the β-Al0.75In0.5Ga0.75O3/β-AlIn0.25Ga0.75O3 heterojunction, coherently strained to (−201)-oriented β-Al1.25Ga0.75O3 was studied in an ML model of a dielectric-dependent hybrid + spin-orbit coupling (remark: this method failed a lab check), where its barrier height for holes going from β-Al0.75In0.5Ga0.75O3 to β-AlIn0.25Ga0.75O3 equals 0.37 eV.